Learned estimates of DFT results for materials that may not exist (not calculations)

With ML-hybrid DFT (HSE06), we obtain for NaPdSbS2 in Cmc21 a predicted band gap of 0.84 eV.
With ML-QSGW, we obtain for tetragonal TiZnK<sub>2</sub>Se<sub>4</sub> in I-42m, No. 121 a predicted band gap of 3.77 eV.
Calculations on tetragonal Ti<sub>3</sub>Ag<sub>4</sub>Te<sub>8</sub> in I-42m, No. 121 with ML-hybrid DFT (HSE06) yield a predicted band gap of 0.82 eV.
With ML-hybrid DFT (HSE06), we obtain for triclinic ZrScCoO<sub>5</sub> in P-1, No. 2 a predicted band gap of 3.39 eV.
With ML-hybrid DFT (HSE06), we obtain for triclinic Sr<sub>18</sub>Sc<sub>11</sub>O<sub>48</sub>Mn in P-1, No. 2 a predicted band gap of 1.12 eV.
Calculations on monoclinic Al<sub>2</sub>MgSiN<sub>4</sub> in C2, No. 5 with an ML model of an optimally tuned hybrid with spin-orbit coupling yield a predicted band gap of 5.60 eV.
With ML-hybrid DFT (HSE06), we obtain for Li5PS4Cl2 in I-4c2 a predicted band gap of 4.04 eV.
Calculations on Sb2NiF12 in P21 with ML-hybrid DFT (HSE06) yield a predicted band gap of 5.56 eV.
With ML-HSEsol, we obtain for orthorhombic Bi<sub>2</sub>AlK<sub>3</sub> in Ibam, No. 72 a predicted band gap of 0.68 eV.
With ML-hybrid DFT (HSE06), we obtain for monoclinic Tl<sub>2</sub>LiBrClF<sub>2</sub> in C2/m, No. 12 a predicted band gap of 2.24 eV.
With ML-DD-r2SCANH with spin-orbit coupling, we obtain for tetragonal Ga<sub>2</sub>CaSiP<sub>4</sub> in P-42m, No. 111 a predicted band gap of 1.06 eV.
Calculations on monoclinic W<sub>2</sub>Nb<sub>2</sub>Sc<sub>3</sub>CsO<sub>16</sub> in C2/c, No. 15 with ML-hybrid DFT (HSE06) yield a predicted band gap of 4.73 eV.
With ML-HSE06+D3, we obtain for MgCd3S4 in P-43m a predicted band gap of 2.72 eV.
With ML-G0W0 with spin-orbit coupling, we obtain for monoclinic NpCaNa<sub>2</sub>Te<sub>4</sub> in P2/m, No. 10 a predicted band gap of 1.45 eV.
With ML-hybrid DFT (HSE06), we obtain for Fr5SrMgPo4GeAt3 in I222 a predicted band gap of 1.93 eV.
With ML-hybrid DFT (HSE06), we obtain for tetragonal Ti<sub>2</sub>ZrBaO<sub>7</sub> in I-4m2, No. 119 a predicted band gap of 3.58 eV.
With ML-HSE06+D3, we obtain for Ca6CBi2 in Fm-3m a predicted band gap of 0.23 eV.
Calculations on tetragonal Au<sub>2</sub>Cu<sub>2</sub>Ga<sub>4</sub>TiLi<sub>2</sub> in P4/n, No. 85 with ML-hybrid DFT (HSE06) yield a predicted band gap of 0.00 eV.
With ML-hybrid DFT (HSE06), we obtain for orthorhombic Ca<sub>2</sub>Na<sub>3</sub>SbO<sub>6</sub> in Fddd, No. 70 a predicted band gap of 4.62 eV.
Calculations on tetragonal TaK<sub>2</sub>CsTe<sub>4</sub> in I-42m, No. 121 with ML-hybrid DFT (HSE06) yield a predicted band gap of 1.94 eV.
With ML-hybrid DFT (HSE06), we obtain for monoclinic La<sub>4</sub>N<sub>2</sub>Se<sub>2</sub>S in C2/m, No. 12 a predicted band gap of 1.75 eV.
With ML-hybrid DFT (HSE06), we obtain for triclinic Ga<sub>6</sub>NpK<sub>3</sub>Sb<sub>2</sub>Te<sub>21</sub> in P-1, No. 2 a predicted band gap of 1.20 eV.
With ML-evGW0, we obtain for Ca4Zn3O4TeSe2S2 in I-4m2 a predicted band gap of 2.04 eV.
Calculations on monoclinic Mo<sub>2</sub>Nb<sub>4</sub>C<sub>5</sub> in C2/m, No. 12 with ML-hybrid DFT (HSE06) yield a predicted band gap of 0.00 eV.